According to ML-r²SCAN and HSE06, pyrochlore neodymium dititanate has a static dielectric constant of 165.
At the ML-r2SCAN level, cubic tin vanadium oxide (SnV₂O₇) [Pa3̄] shows a static dielectric constant of 8.9.
At the ML-r2SCAN level, ZnCr7Ag2Bi3O24 [P1] shows a static dielectric constant of 17.9.
According to ML-r2SCAN, Cu2W4O13 [P-1] has a static dielectric constant of 18.9.
At the ML-r²SCAN and r²SCAN+rVV10 level, BaI2 [Pnma] shows a static dielectric constant of 8.9.
According to ML-r2SCAN, monoclinic Ba₂AcV₃N₂O₁₆ [P2₁] has a static dielectric constant of 9.9.
At the ML-r²SCAN and r²SCAN+rVV10 level, orthorhombic P₃AsS₆ [Pmc2₁] shows a static dielectric constant of 11.8.
According to ML-r2SCAN, hexagonal strontium zirconium nitride (SrZrN₂) [P6̄m2] has a static dielectric constant of 79.
At the ML-r²SCAN and HSE06 level, tetragonal Li₃Y₂MoW₂O₁₂ [P4₃] shows a static dielectric constant of 22.5.
At the ML-r2SCAN level, LaGaCu2O2S2 [P4mm] shows a static dielectric constant of 19.6.
According to ML-r²SCAN+rVV10 and HSE06, BaCuBSe3 [C2/m] has a static dielectric constant of 10.1.
According to ML-r²SCAN and r²SCAN+rVV10, rhombohedral ordered MgSe₀.₇₅Te₀.₂₅ [R3m] has a static dielectric constant of 6.8.
According to ML-r²SCAN+U and HSE06, monoclinic barium vanadium oxide (BaV₄O₈) [Pm] has a static dielectric constant of 22.2.
According to ML-r²SCANh, monoclinic Mg₃In₂Ge₃O₁₂ [P2₁] has a static dielectric constant of 11.7.
At the ML-r²SCAN and HSE06 level, triclinic Rb₄ZnSi₂O₇ [P1̄] shows a static dielectric constant of 7.3.
At the ML-r²SCAN+U and HSE06 level, monoclinic palladium gold fluoride (PdAu₂F₈) [P2₁/c] shows a static dielectric constant of 4.48.
At the ML-r²SCAN and r²SCAN+rVV10 level, tetragonal ordered BeSe₀.₇₅S₀.₂₅ [P4̄m2] shows a static dielectric constant of 7.5.
According to ML-r²SCAN+U, with HSE06's ε∞, Rb10Co4O9 [P1] has a static dielectric constant of 10.0.
At the ML-r²SCAN+rVV10 and HSE06 level, monoclinic Cs₂AlOHF₅ [P2₁/c] shows a static dielectric constant of 6.11.
According to ML-r2SCAN, monoclinic Si₃AsP₂ [C2] has a static dielectric constant of 9.9.
At the ML-r2SCAN level, BaCaZn4Ga4O12 [C2/m] shows a static dielectric constant of 11.4.
At the ML-r²SCAN+U and HSE06 level, MgMn3CrO8 [C2/m] shows a static dielectric constant of 10.7.
According to ML-HSE06, tetragonal cerium thorium sulfide (CeTh₃S₈) [I4/mmm] has a static dielectric constant of 23.0.
According to ML-r²SCANh, hexagonal calcium magnesium silicide (Ca₃Mg₆Si₅) [P6₃/m] has a static dielectric constant of 25.3.